Predictions of a model fitted to DFT for materials that may not exist

With ML-r2SCAN+rVV10, we obtain for Ca₆IrSe₂ [No. 189] an elastic constant (C11) of 74 GPa.
With ML-r²SCAN, we obtain for V₅Cr₄Pd [No. 123] a colour CIELAB (L*) of 78.9.
With ML-r²SCAN, we obtain for CaLaIrGa [No. 38] a permittivity at 633 nm (ε1) of -1.9.
With ML-r²SCAN, we obtain for ScW₆Mo₅ [No. 71] a resistivity times mean free path of 11.1 ×10⁻¹⁶ Ω m².